According to ML-r²SCAN, Co/Pd site exchange in CoPd2S4 [Imma] (charge: 0) has a ΔE for site exchange of a nearby atom pair of 0.02 eV.

At the ML-r²SCAN level, Fe/Mg site exchange in MgFeGe [P4/nmm] (charge: 0) shows a ΔE for site exchange of a nearby atom pair of 1.71 eV.

At the ML-r²SCAN level, Ir/V site exchange in VIr [P4/mmm] (charge: 0) shows a ΔE for site exchange of a nearby atom pair of 1.53 eV.

According to ML-r²SCAN, Ca/V site exchange in Ca2VO4Cl [Pbcm] (charge: 0) has a ΔE for site exchange of a nearby atom pair of 5.44 eV.

According to ML-r²SCAN, Mg/Ca site exchange in CaMg2Pt [Cmcm] (charge: 0) has a ΔE for site exchange of a nearby atom pair of 1.05 eV.

According to ML-r²SCAN, Ni/Ge site exchange in Ca2NiGe2O7 [P-421m] (charge: 0) has a ΔE for site exchange of a nearby atom pair of 1.93 eV.

At the ML-r²SCAN level, Ge/Ba site exchange in Ba2GeO4 [I4/mmm] (charge: 0) shows a ΔE for site exchange of a nearby atom pair of 6.40 eV.

According to ML-r2SCAN+rVV10, N and Cl on each other's sites in C18H12Cl2N2O4 [P-1] (charge: 0) has a ΔE for site exchange of a nearby atom pair of 1.88 eV.

At the ML-r2SCAN+rVV10 level, Li/Ge site exchange in Li7GeBTe3S4 [P4bm] (charge: 0) shows a ΔE for site exchange of a nearby atom pair of 2.01 eV.

At the ML-r²SCAN level, Cu/Hg site exchange in Cu2HgGeS4 [I-42m] (charge: 0) shows a ΔE for site exchange of a nearby atom pair of 0.31 eV.

At the ML-r²SCAN level, Cd/Zr site exchange in CdZrS3 [Pnma] (charge: 0) shows a ΔE for site exchange of a nearby atom pair of 1.51 eV.

At the ML-r²SCAN level, Zn and Rh on each other's sites in RhZn3 [P42/mnm] (charge: 0) shows a ΔE for site exchange of a nearby atom pair of 1.23 eV.

At the ML-r²SCAN level, Cu/Zn site exchange in Cu2ZnGeO4 [I-42m] (charge: 0) shows a ΔE for site exchange of a nearby atom pair of 0.32 eV.

According to ML-r²SCAN, Pd/Zn site exchange in Ba3Pd4Zn4 [Immm] (charge: 0) has a ΔE for site exchange of a nearby atom pair of 0.52 eV.

According to ML-r²SCAN, In/Ge site exchange in InNi2Ge2PdRh [P-6] (charge: 0) has a ΔE for site exchange of a nearby atom pair of 0.37 eV.

According to ML-r²SCAN, Co/Ag site exchange in Sc3Co2Ag [P4/mmm] (charge: 0) has a ΔE for site exchange of a nearby atom pair of 0.21 eV.

According to ML-r²SCAN, Ag/Pd site exchange in Y6Pd2Ag [Immm] (charge: 0) has a ΔE for site exchange of a nearby atom pair of 0.39 eV.

According to ML-r²SCAN, Co/Sc site exchange in Sc6CoIn2 [P-62m] (charge: 0) has a ΔE for site exchange of a nearby atom pair of 1.95 eV.

At the ML-r²SCAN level, Be/Sn site exchange in Be2Sn2N3P [C2] (charge: 0) shows a ΔE for site exchange of a nearby atom pair of 1.14 eV.

At the ML-r²SCAN level, Pb/P site exchange in PbVO2(PO4) [P21/c] (charge: 0) shows a ΔE for site exchange of a nearby atom pair of 3.83 eV.

According to ML-r²SCAN, Au/Zr site exchange in ZrAl8Au4 [R3m] (charge: 0) has a ΔE for site exchange of a nearby atom pair of 1.80 eV.

According to ML-r²SCAN, La and Mn on each other's sites in LaMn [Fd-3m] (charge: 0) has a ΔE for site exchange of a nearby atom pair of 1.44 eV.

At the ML-r²SCAN level, Nb and V on each other's sites in NbV5Hf4 [P4/mmm] (charge: 0) shows a ΔE for site exchange of a nearby atom pair of 0.14 eV.

At the ML-r²SCAN level, Co and Ti on each other's sites in Ti2CoRh9 [P4/mmm] (charge: 0) shows a ΔE for site exchange of a nearby atom pair of 0.21 eV.